Estimates, from a fitted model

compound | ML-estimated elastic constant C44 [GPa]
O3PTl3: 11.1
Al0.8Co6.32W0.836Br0.044: 154
I4Os [Pa-3]: 9.3
Hf0.5Ti0.5N: 160
Nb2.1S0.9: 79
V0.8Cr0.2: 40.5
EuSi1.95Ga0.05: 48.1
PbMg0.53Nb0.47O3: 72
AsIr2 [Fm-3m]: 47.8
Ti1.6Ni0.4: 43.8
ClHN3: 4.74
Dy2Zr2O7: 92
Y1.9Sm0.1O3: 72
La2Ti2Co3O11: 84
Pb3Sn: 17.7
ZrSn3: 44.5
AsInS4 [P3121]: 19.1